Estimated by a model fitted to DFT

ML-HSE06 predicts that an interstitial Fe atom paired with the Sb_Ge substitutional defect at nearest-neighbour distance in quartz-type GeO2 has a binding energy (attraction positive) for Sb_Ge(0) + Fe_i(0) → Sb_Ge–Fe_i(0) of 0.44 eV.